Machine-learning estimates, not calculations

1. monoclinic ZrO2 (space group P21/c), Zn on the Zr site next to an O atom at an interstitial site: ML-HSE06 pair binding energy (Zn_Zr(0) + O_i(+1) → Zn_Zr–O_i(+1)) 1.42 eV